Learned estimates of DFT results for known or invented materials:

formula  symmetry  method  result
C12H14I6N2  P-1  ML-r2SCAN+rVV10  elastic constant C12 8 GPa
Pd5Al6  Immm  ML-DFT-r2SCAN  Poisson's ratio ν 0.325
ZrRu2Si  P4/mmm  ML-DFT-r2SCAN  N(EF) 0.121 per eV per atom
Pd2Ni3Co  Cmmm  ML-DFT-r2SCAN  P(EF) -71 %
Ba8In4GeP3Pt24  P2/m  ML-DFT-r2SCAN  elastic constant C11 172 GPa
Zn2PtLa  Cmcm  ML-DFT-r2SCAN  plasmonic FOM (−Re ε/Im ε) at 633 nm 0.04
Tl3Pu4LuF16  P4/mmm  ML-r2SCAN shifted to the HSE06 gap  index of refraction at 589 nm 1.71
SnVLa  P4/nmm  ML-DFT-r2SCAN  N(EF) 0.462 per eV per atom